According to ML-r²SCAN+rVV10, hexagonal ScDyO2Br2 (space group P6_3/mmc) has a modulus of elasticity of 60 GPa.
At the ML-r²SCAN level, rhombohedral Nb12V3InWAu (space group R-3m) shows a reflectance dip wavelength of 448 nm.
At the ML-r²SCAN level, tetragonal Ca2Pd3FeAs4 (space group P-4m2) (remark: probably metallic, and in good metals electrons carry most of the heat) shows a theoretical minimum κL of 0.62 W/m·K.
At the ML-r²SCAN level, hexagonal Ca2AuSr3 (space group P6_3/mmc) shows a second-order elastic constant C12 of 14 GPa.
According to ML-r²SCAN, hexagonal ScPt3Ge2 (space group P6_3/mmc) has a hydrostatic bulk modulus of 164 GPa.
At the ML-r²SCAN level, tetragonal HfPd7Ge2 (space group I4/mmm) shows an absorption cross section per unit volume of a small sphere in water from 400 to 700 nm of 12 μm²/μm³.
At the ML-r²SCAN level, HfTi2C3 (space group I4mm) shows a total density of states (TDOS) at EF of 0.13 per eV per atom.
According to ML-r²SCAN+rVV10, Rh2S3 (010) on top of ScNiSb (110) has an interfacial dipole shift of 1.7 eV.